Surrogate-model predictions

Hf0.5Zr0.5O2 in hafnia's polar orthorhombic form, with Hf and Zr in alternate (001) planes, nearest-neighbor pair of interstitial O and an As_Zr substitution; ML-HSE06 (remark: shallow levels aren't counted); -1/-3 level, VBM-referenced 3.65 eV
wurtzite GaN, Nb on Ga's site next to Sn on Ga's site; ML-predicted HSE06 (remark: shallow levels aren't counted); position of the +3/+2 level above the VBM 1.61 eV
zinc-blende GaP, complex of Cd substituting for Ga and F in place of one P atom; ML-predicted HSE06 (remark: shallow levels aren't counted); transition level above valence band (+1/0) 1.34 eV
monoclinic hafnium(IV) oxide [P2₁/c], Cr interstitial adjacent to a vanadium interstitial; estimated HSE06 (remark: shallow levels aren't counted); (+6/+7) thermodynamic transition level above the valence band edge 0.53 eV
InGaZnO4 [P2/m], complex of substitutional Mg on the Ga site and a single W atom replacing In at nearest-neighbour separation, an ordered alloy; estimated HSE06 (remark: shallow levels aren't counted); ε(+1/0) above the valence band maximum 2.92 eV
β-Si3N4, extra O atom between lattice sites next to a single Al atom replacing Si; ML-HSE06 (remark: shallow levels aren't counted); ε(-1/-3) above the valence band maximum 3.07 eV
wurtzite BeO [P63mc], first-neighbour pair formed by Ge substituting for Be and substitutional Te on the O site; surrogate HSE06 (remark: shallow levels aren't counted); ε(-2/-4) − E_V 9.45 eV
baddeleyite (ZrO2), S substituting for O directly beside a single Sn atom replacing Zr; ML-predicted HSE06 (remark: shallow levels aren't counted); ε(+2/0) referenced to the valence band edge 1.84 eV
Cu2O [Pn-3m], vacancy of O next to interstitial Mn; estimated HSE06 (remark: shallow levels aren't counted); transition level above valence band (+1/0) 1.5 eV
Si2N2O [Cmc21], B on Si's site next to F on N's site; ML-HSE06 (remark: shallow levels aren't counted); +1/-1 level, VBM-referenced 4.4 eV
low quartz (SiO2), zirconium on the silicon site beside a copper atom occupying a silicon site; estimated HSE06 (remark: shallow levels aren't counted); -2/-3 charge-state transition energy above the VBM 5.03 eV
2H-MoS2 [P63/mmc], In on Mo's site next to Nb on Mo's site; ML-predicted HSE06 (remark: shallow levels aren't counted); transition level above valence band (-2/-3) 0.88 eV
zinc-blende ZnS, I substituting for S paired with an O interstitial; ML-HSE06 (remark: shallow levels aren't counted); E(+1/-1) − E_VBM 1.38 eV
wurtzite AlN [P63mc], Sb on Al's site next to interstitial Li; ML-estimated HSE06 (remark: shallow levels aren't counted); transition level above valence band (+3/+1) 2.88 eV
hexagonal La2O3, N on O's site next to S on O's site; surrogate HSE06 (remark: shallow levels aren't counted); transition level above valence band (+3/+1) 2.13 eV
hafnon (HfSiO4), nearest-neighbor pair of interstitial F and substitutional Al on the Hf sublattice; ML-estimated HSE06 (remark: shallow levels aren't counted); energy of the -1/-2 transition above the valence band top 2.47 eV
3C-SiC, Al on Si's site next to Mg on Si's site; ML-predicted HSE06 (remark: shallow levels aren't counted); 0/-1 charge-state transition energy above the VBM 0.51 eV
cubic Sc2O3 [Ia-3], vacancy on the O sublattice directly beside the P_O substitutional defect; ML-estimated HSE06 (remark: shallow levels aren't counted); +1/0 level, VBM-referenced 4.14 eV
diamond cubic Si [Fd-3m], Pd_Si substitution beside a Ga_Si substitution; estimated HSE06 (remark: shallow levels aren't counted); +1/0 charge-state transition energy above the VBM 0.45 eV
sapphire (Al2O3), one C atom in place of a host Al atom with Lu on the Al sublattice as its nearest neighbour; estimated HSE06 (remark: shallow levels aren't counted); thermodynamic charge transition level (+3/+2) from the valence band 0.13 eV
quartz-type GeO2, 1NN complex of Li occupying one Ge site with one F atom in place of a host O atom; estimated HSE06 (remark: shallow levels aren't counted); transition level above valence band (+2/+1) 0.61 eV
cubic BAs [F-43m], Cl replacing an As atom paired with Sb substituting for B; estimated HSE06 (remark: shallow levels aren't counted); +2/+1 ionization level above the VBM 0.89 eV
anatase (TiO2), complex of calcium substituting for titanium and magnesium substituting for titanium; ML-HSE06 (remark: shallow levels aren't counted); thermodynamic +1/0 level above the valence band 0.79 eV
2H-WSe2, Be_W substitutional defect directly beside the Si-on-W substitution; ML-estimated HSE06 (remark: shallow levels aren't counted); -2/-3 ionization level above the VBM 1.27 eV
romarchite (SnO), 1NN complex of one Zr atom in place of a host Sn atom with the Al_Sn substitutional defect; ML-estimated HSE06 (remark: shallow levels aren't counted); thermodynamic +1/0 level above the valence band 0.27 eV
β-Ga2O3, complex of substitutional Zr on the Ga site and a single Fe interstitial at nearest-neighbour separation; ML-estimated HSE06 (remark: shallow levels aren't counted); +2/+1 ionization level above the VBM 3.22 eV
bixbyite In2O3 [Ia-3], nearest-neighbor pair of Te substituting for O and a N atom occupying an O site; estimated HSE06 (remark: shallow levels aren't counted); position of the +4/+3 level above the VBM 0.99 eV
CuAu-I ordered InGaAs2 [P-4m2], W_Ga substitutional defect in the first coordination shell of one H atom in an interstitial position, an ordered alloy; ML-predicted HSE06 (remark: shallow levels aren't counted); +1/0 thermodynamic level (from VBM) 0.51 eV
2H-WS2 [P63/mmc], nearest-neighbor pair of potassium substituting for tungsten and arsenic at a sulfur site; ML-estimated HSE06 (remark: shallow levels aren't counted); +1/0 ionization level above the VBM 0.11 eV
SiGe, ordered as zinc blende (the real alloy is random), Au_Ge-Sb_Si pair; ML-estimated HSE06 (remark: shallow levels aren't counted); 0/-1 charge-state transition energy above the VBM 0.64 eV